Estimated by a model fitted to DFT

Crystal, Space group, System, Theory, Remark, Result
α-Al2O3, R-3c, F substituting for O paired with interstitial Li, ML-estimated HSE06, -, equilibrium binding energy at mid-gap -0.42 eV
rutile SnO2, P42/mnm, single C atom replacing O and the Y_Sn substitutional defect side by side, ML-HSE06, -, pair binding energy at total charge +1 1.16 eV
zinc-blende BAs, -, Y occupying one B site directly beside the C interstitial, ML-HSE06, shallow levels aren't counted, depth of the +2/0 level below the CBM 1.58 eV
SiC, F-43m, "Ru migration by the vacancy mechanism, 3C, on C's site, paired with a vacancy of C, charge +2", surrogate r2SCAN, -, kinetic barrier to long-range diffusion 6.12 eV
cubic diamond (C), -, interstitial Na immediately neighbouring interstitial C, ML-HSE06, -, binding energy at E_F = the conduction band's bottom 4.98 eV
rutile GeO2, P42/mnm, V_O vacancy beside Cu substituting for Ge, ML-estimated HSE06, shallow levels aren't counted, 0/-1 level relative to the VBM 1.5 eV
rock-salt MgO, -, nearest-neighbor pair of Ge substituting for Mg and Al replacing a Mg atom, ML-predicted HSE06, shallow levels aren't counted, transition level above valence band (+1/-1) 5.58 eV
bixbyite In2O3, -, V_O-In_i pair, ML-predicted HSE06, -, fixed-charge binding energy for v_O(+2) + In_i(+3) → v_O–In_i(+5) -1.71 eV